Machine-learning estimates for possibly hypothetical materials (not first-principles results).

According to ML-r2SCAN+rVV10, monolayer SnO on Mg(10-10) has a Wad (unrelaxed) of 0.37 J m-2. According to ML-r2SCAN+rVV10, monolayer GaSe on Fe(110) has a Wad (unrelaxed) of 1.07 J m-2. According to ML-r2SCAN+rVV10, the ZrSiSe/1L-BiOI junction has a Wad (unrelaxed) of 0.24 J m-2. At the ML-r2SCAN+rVV10 level, monolayer ZrSe2 on PdTe2 shows a Wad (unrelaxed) of 0.27 J m-2. At the ML-r2SCAN+rVV10 level, the Sc(10-10)/1L-arsenene junction shows a Wad (unrelaxed) of 5.82 J m-2. At the ML-r2SCAN+rVV10 level, the Cu3Au(111)/1L-PtTe2 junction shows a Wad (unrelaxed) of 1.16 J m-2. According to ML-r2SCAN+rVV10, the ZrSiTe/1L-ZrS3 junction has a Wad (unrelaxed) of 0.28 J m-2. At the ML-r2SCAN+rVV10 level, the In(101)/1L-ZrS2 junction shows a Wad (unrelaxed) of 0.57 J m-2.